Formula; Symmetry; Case; Method; Defect formation enthalpy ΔH_f [eV]
Zr3Ga3C5; P63/mmc; neutral C vacancy, C-rich; ML-DFT (PBEsol); 0.98
Ni2W(CN)8; I4/mcm; neutral C vacancy, C-rich; ML-r2SCAN meta-GGA; 2.32
rhombohedral Na3BeZn2P3; R3c, no. 161; neutral Zn monovacancy (V_{Zn}), Zn-rich regime; ML-r2SCAN meta-GGA; 1.81
trigonal LiY2NaTe4; P3m1, no. 156; neutral Te monovacancy (V_{Te}), Te-rich regime; ML-r2SCAN+rVV10; 3.87
monoclinic Zr7TiMo16O64; C2/m, no. 12; neutral O monovacancy (V_{O}), O-rich regime; ML-r2SCAN meta-GGA; 3.75
cubic Pt3Th; Pm-3m, no. 221; neutral Pt monovacancy (V_{Pt}), Pt-rich regime; ML-r2SCAN meta-GGA; 1.10
monoclinic BiY2Al(BO3)4; C2, no. 5; neutral Bi monovacancy (V_{Bi}), Bi-rich regime; ML-r2SCAN meta-GGA; 7.59
trigonal YSc3C2Se2; P3m1, no. 156; neutral C monovacancy (V_{C}), C-rich regime; ML-r2SCAN meta-GGA; 0.95
cubic MgSc2Se4 (magnesium scandium selenide); Fd-3m, no. 227; neutral Mg monovacancy (V_{Mg}), Mg-rich regime; ML-r2SCAN meta-GGA; 5.04
trigonal Sc2TiN3; P-3m1, no. 164; neutral N monovacancy (V_{N}), N-rich regime; ML-r2SCAN meta-GGA; 3.73
SrCaCe2O6; Pmn21; neutral O vacancy, O-rich; ML-r2SCAN meta-GGA; 5.15
GdIrO3; Cmcm; neutral Ir vacancy, Ir-rich; ML-r2SCAN meta-GGA; 0.89
Zr2Fe3Ir; R-3m; neutral Ir vacancy, Ir-rich; ML-r2SCAN meta-GGA; 3.78
monoclinic Ti2NbW5Os; C2/m, no. 12; neutral Nb monovacancy (V_{Nb}), Nb-rich regime; ML-r2SCAN meta-GGA; 3.92
orthorhombic Zr3Nb3AsN5; Imma, no. 74; neutral N monovacancy (V_{N}), N-rich regime; ML-r2SCAN meta-GGA; 1.84
orthorhombic PrNiSn4; Cmcm, no. 63; neutral Ni monovacancy (V_{Ni}), Ni-rich regime; ML-r2SCAN meta-GGA; 0.83